Machine-learned estimates follow: all values approximate what the named method would give, and none is a calculation or measurement. Some random noise has been added.

Property: dopant segregation energy (positive if the dopant prefers the semiconductor interior to every interface site); system: the vanadium interstitial where Re meets Ge(110) (remark: an idealized interface); surrogate r2SCAN value: -2.81 eV.
Going by surrogate r2SCAN, the solute segregation energy (energy with the dopant at its preferred interface site less that with it in the semiconductor) for the Re/Si(111) interface with an interstitial Ni atom (remark: an idealized interface) should be -2.14 eV.
The surrogate r2SCAN data give the segregation energy (negative when the best interface site is more stable than a site inside the semiconductor) for interstitial Pt at the interface that Ge(001) forms with ZrSi (remark: an idealized interface) as -2.6 eV.
Turning to an interface between V3Si and Ge(001) containing a single Mn interstitial (remark: an idealized interface), the surrogate r2SCAN segregation energy (final minus initial energy as the dopant leaves the semiconductor interior for the best interface site) amounts to -3.9 eV.
